Surrogate-model predictions

P4/mbm Nb3Si2(111) on I4/mmm In(101) by ML-predicted r2SCAN+rVV10 → work of interfacial separation 2.56 J m⁻²
Pm-3m LuMg (111) on a F-43m YNiSb (100) substrate by ML-predicted r2SCAN+rVV10 (remark: this method failed a lab check: work of separation) → work of interfacial separation 2.39 J m⁻²
I41md TaP(001) on Pnma PdSi(101) by ML-predicted r2SCAN+rVV10 → work of interfacial separation 4.02 J m⁻²
Pm-3m CuAu3(100) on Pm-3n W(100) by ML-predicted r2SCAN+rVV10 → work of interfacial separation 4.18 J m⁻²
P-421c Pd4Se (001) on a Pm-3n V3Sb (100) substrate by ML-predicted r2SCAN+rVV10 → work of interfacial separation 4.33 J m⁻²
Pm-3m FeNi3 (110) on a R-3m TlBiS2 (10-14) substrate by ML-predicted r2SCAN+rVV10 (remark: this method failed a lab check: work of separation) → work of interfacial separation 2.59 J m⁻²
R-3 BiI3 (01-12) on a P-43m Cu3NbS4 (110) substrate by ML-predicted r2SCAN+rVV10 → work of interfacial separation 0.62 J m⁻²
Fd-3m LaPt2(110) on Pnma PtSi(101) by ML-predicted r2SCAN+rVV10 → work of interfacial separation 3.11 J m⁻²
Cmcm Pd3Te2 (010) on a Fm-3m Al (100) substrate by ML-predicted r2SCAN+rVV10 → work of interfacial separation 2.59 J m⁻²
Pmmn TaNi3(001) on P41212 SiO2(101) by ML-predicted r2SCAN+rVV10 (remark: this method failed a lab check: work of separation) → work of interfacial separation 2.46 J m⁻²
P4/mmm TaRu (101) on a Pnma GaO2H (100) substrate by ML-predicted r2SCAN+rVV10 (remark: this method failed a lab check: work of separation) → work of interfacial separation 2.46 J m⁻²
P-3m1 PdTe2 (0001) on a R-3m NaN3 (01-12) substrate by ML-predicted r2SCAN+rVV10 (remark: this method failed a lab check: work of separation) → work of interfacial separation 0.27 J m⁻²
P3121 GeO2 (10-10) on an I41/amd TiO2 (101) substrate by ML-predicted r2SCAN+rVV10 → work of interfacial separation 2.06 J m⁻²
TiAl (101) on a Zr-ended Zr2SnC (0001) (211 MAX type) substrate by ML-predicted r2SCAN+rVV10 (remark: this method has passed no lab check, and failed one on pairs that react) → work of separation (WoS) 3.63 J m⁻²
Fm-3m TaC(100) on Pm-3m SrTiO3(100) by ML-predicted r2SCAN+rVV10 (remark: this method failed a lab check: work of separation) → work of interfacial separation 1.37 J m⁻²
P4/mmm PdHg (110) on a Fd-3m Ge (110) substrate by ML-predicted r2SCAN+rVV10 (remark: this method failed a lab check: work of separation) → work of interfacial separation 1.75 J m⁻²
P-31m Ta2N (0001) on a Pm-3m YAg (111) substrate by ML-predicted r2SCAN+rVV10 → work of interfacial separation 3.27 J m⁻²
Cmcm TiSi2 (001) on an Im-3m W (100) substrate by ML-predicted r2SCAN+rVV10 → work of interfacial separation 4.74 J m⁻²
Im-3m Na (100) on a P4/mbm V3B2 (201) substrate by ML-predicted r2SCAN+rVV10 → work of interfacial separation 1.24 J m⁻²
Im-3m Nb (111) on a P63/mcm Zr5Ge3 (0001) substrate by ML-predicted r2SCAN+rVV10 → work of interfacial separation 4.23 J m⁻²
Fm-3m NaBr (110) on a F-43m CdTe (110) substrate by ML-predicted r2SCAN+rVV10 → work of interfacial separation 0.2 J m⁻²
Pm-3n Nb3Au (110) on a P-3m1 Ni2In3 (01-11) substrate by ML-predicted r2SCAN+rVV10 → work of interfacial separation 3.18 J m⁻²
R-3m LiPb (01-12) on a F-43m TaRuSb (110) substrate by ML-predicted r2SCAN+rVV10 (remark: this method failed a lab check: work of separation) → work of interfacial separation 1.76 J m⁻²
Pm-3m LaZn (110) on an I-42d ZnGeP2 (100) substrate by ML-predicted r2SCAN+rVV10 (remark: this method failed a lab check: work of separation) → work of interfacial separation 2.31 J m⁻²